formula, symmetry, functional, interband ε2 (3 eV)
cubic V6In2O, No. 225, ML-r2SCAN, 17.5
La2Ga3AlGe4, P-4m2, ML-r2SCAN, 18.1
tetragonal AsLa2Cu5, No. 139, ML-r2SCAN, 11.5
orthorhombic Rh2PdZn3, No. 65, ML-r2SCAN, 10.9
orthorhombic ScCu3Ga2, No. 65, ML-r2SCAN, 13.4
Sr3Pt4Zn4, P-3m1, ML-r2SCAN, 9.6
Ca2CuZn3, Fmmm, ML-r2SCAN, 3.61
orthorhombic CaAl3Zn, No. 65, ML-r2SCAN, 19.6